Estimated by a model fitted to DFT

Formula & Functional & Work of separation (WoS) [J/m²] \\
\hline
GdTaO4(001)/rhombohedral LaAlO3(01-12) & estimated r2SCAN+rVV10 & 2.04 \\
YIr2(100)/Nb3Au(111) & estimated r2SCAN+rVV10 & 4.55 \\